Estimated by a model fitted to DFT

alpha-quartz SiO2, magnesium-sodium pair (Mg_Si–Na_i)
functional: ML-predicted HSE06
remark: shallow levels aren't counted
transition level below conduction band (+2/+1): 7.5 eV